Estimates for ideal, clean interfaces

At the estimated r2SCAN+rVV10 level, YB4(100) grown on La2O2S(0001) (remark: this method failed a lab check: work of separation) shows a work of separation W_sep of 1.5 J/m2. At the estimated r2SCAN+rVV10 level, Pd13Te3(100) grown on KCl(100) (remark: this method failed a lab check: work of separation) shows a work of separation W_sep of 0.5 J/m2. According to estimated r2SCAN+rVV10, Sr(001) on C(111) (diamond structure) (remark: this method failed its lab check) has a work of separation W_sep of 1.2 J/m2. At the estimated r2SCAN+rVV10 level, LaS(100) grown on Ti3SiC2(0001) shows a work of separation W_sep of 2 J/m2. According to estimated r2SCAN+rVV10, VB2(10-12) grown on CuAl(001) has a work of separation W_sep of 3.7 J/m2. According to estimated r2SCAN+rVV10, Ta2C(10-10) grown on Re(0001) has a work of separation W_sep of 5.9 J/m2. At the estimated r2SCAN+rVV10 level, cubic TaN(100) grown on CsH(100) (remark: this method failed a lab check: work of separation) shows a work of separation W_sep of 1.1 J/m2. At the estimated r2SCAN+rVV10 level, NbB(010) grown on rhombohedral Ga2O3(10-11) (remark: this method failed a lab check: work of separation) shows a work of separation W_sep of 3.1 J/m2. At the estimated r2SCAN+rVV10 level, Ti5Se4(110) grown on β-Co(100) shows a work of separation W_sep of 2 J/m2. According to estimated r2SCAN+rVV10, BaSe(100) grown on CaBr2(100) has a work of separation W_sep of 0.2 J/m2. According to estimated r2SCAN+rVV10, LiPb(10-11) grown on Sr3P2O8(01-12) (remark: this method failed a lab check: work of separation) has a work of separation W_sep of 1 J/m2. According to estimated r2SCAN+rVV10, Sr2Ru3O10(100) grown on ScS(100) has a work of separation W_sep of 3.4 J/m2.